Neural-network predictions for known or invented materials (not first-principles results).

Calculations on Pd2TaZn (P4/mmm) with ML-r²SCAN yield a smallest eigenvalue of the unscreened plasma frequency tensor of 5.6 eV.
Calculations on Cu3Ga4Mg2Ru2Sr3Zn6 (P4mm) with ML-r²SCAN yield a smallest eigenvalue of the unscreened plasma frequency tensor of 2.7 eV.
Calculations on YAlSb (P4/nmm) with ML-r²SCAN yield a smallest eigenvalue of the unscreened plasma frequency tensor of 3.0 eV.
With ML-r²SCAN, we obtain for Sr2Pt4SnAs3 (P-4m2) a smallest eigenvalue of the unscreened plasma frequency tensor of 3.4 eV.
With ML-r²SCAN, we obtain for In4N5Zr (Immm) a smallest eigenvalue of the unscreened plasma frequency tensor of 2.1 eV.
Calculations on Ga2Mo3Ti3 (R32) with ML-r²SCAN yield a smallest eigenvalue of the unscreened plasma frequency tensor of 2.6 eV.
Calculations on Ca2Mg3Pd2 (C2/m) with ML-r²SCAN yield a smallest eigenvalue of the unscreened plasma frequency tensor of 4.4 eV.
With ML-r2SCAN+rVV10, we obtain for Ag3Ba2Ga4In (P-4m2) a smallest eigenvalue of the unscreened plasma frequency tensor of 3.1 eV.
Calculations on Mg8PtIn2 (Immm) with ML-r²SCAN yield a smallest eigenvalue of the unscreened plasma frequency tensor of 4.9 eV.
With ML-r²SCAN, we obtain for MoPt2Ta3 (R-3m) a smallest eigenvalue of the unscreened plasma frequency tensor of 3.3 eV.
Calculations on Sr7La6Zn15Ga2 (Pc) with ML-r²SCAN yield a smallest eigenvalue of the unscreened plasma frequency tensor of 1.4 eV.
Calculations on DyNiC2 (Amm2) with ML-r²SCAN yield a smallest eigenvalue of the unscreened plasma frequency tensor of 2.0 eV.
Calculations on As3Ca4S2Sr2 (P-1) with ML-r2SCAN+rVV10 yield a smallest eigenvalue of the unscreened plasma frequency tensor of 0.8 eV.
With ML-r²SCAN, we obtain for Rh4PdNi5 (P4/mmm) a smallest eigenvalue of the unscreened plasma frequency tensor of 5.4 eV.
Calculations on Au3In2MnY16Zn5 (Pm) with ML-r²SCAN yield a smallest eigenvalue of the unscreened plasma frequency tensor of 1.1 eV.
Calculations on Ag8Al21Ga4In3 (C2/m) with ML-r²SCAN yield a smallest eigenvalue of the unscreened plasma frequency tensor of 3.8 eV.
Calculations on Y3Pt4 (R-3) with ML-r²SCAN yield a smallest eigenvalue of the unscreened plasma frequency tensor of 2.8 eV.
With ML-r²SCAN, we obtain for CePt2Al3 (P6/mmm) a smallest eigenvalue of the unscreened plasma frequency tensor of 3.8 eV.
Calculations on AlAu4Ba2Ni3 (P63mc) with ML-r²SCAN yield a smallest eigenvalue of the unscreened plasma frequency tensor of 2.2 eV.
With ML-r²SCAN, we obtain for AgFeMn2 (P4/mmm) a smallest eigenvalue of the unscreened plasma frequency tensor of 3.9 eV.
Calculations on AgGaRh4Sc2 (P-3m1) with ML-r²SCAN yield a smallest eigenvalue of the unscreened plasma frequency tensor of 3.7 eV.
Calculations on Cd5GaNi4 (C2/m) with ML-r²SCAN yield a smallest eigenvalue of the unscreened plasma frequency tensor of 4.1 eV.
With ML-r²SCAN, we obtain for Al3RuSn2Y3 (Cmmm) a smallest eigenvalue of the unscreened plasma frequency tensor of 1.9 eV.
With ML-r2SCAN+rVV10, we obtain for GeSb12Te25Zn2 (P-42m) a smallest eigenvalue of the unscreened plasma frequency tensor of 1.0 eV.